Surrogate-model predictions

ML-predicted HSE06 gives Si on O's site next to interstitial O in monoclinic HfO2 (remark: shallow levels aren't counted) a position of the +6/+4 level above the VBM of 0.8 eV.

ML-HSE06 gives a vacancy on the Al sublattice and the Fe_i defect on neighbouring sites in wurtzite AlN (space group P63mc) (remark: shallow levels aren't counted) a transition level above valence band (+2/+1) of 0.93 eV.

ML-estimated HSE06 gives C on Ga's site next to interstitial Li in hexagonal GaN (remark: shallow levels aren't counted) a position of the +2/+1 level above the VBM of 2.86 eV.

estimated HSE06 gives Be on Zr's site next to Si on Zr's site in monoclinic ZrO2 (remark: shallow levels aren't counted) a thermodynamic charge transition level (-2/-3) from the valence band of 5.11 eV.

ML-predicted HSE06 gives Ge occupying one Si site and O occupying one Si site side by side in 4H-SiC (remark: shallow levels aren't counted) a (+1/0) level measured from the valence band maximum of 1.16 eV.

ML-estimated HSE06 gives a vacancy left by a missing Be atom and Se occupying one O site on neighbouring sites in wurtzite BeO (remark: shallow levels aren't counted) a 0/-1 ionization level above the VBM of 3.1 eV.

estimated HSE06 predicts that one Na atom in place of a host In atom in the first coordination shell of Si occupying one Zn site in crystalline InGaZnO4, with Ga and Zn ordered in rows (remark: shallow levels aren't counted) has a ε(+2/+1) referenced to the valence band edge of 0.03 eV.

ML-estimated HSE06 predicts that the Be_Si-C_Si complex in β-Si3N4 (remark: shallow levels aren't counted) has a -2/-4 ionization level above the VBM of 5.07 eV.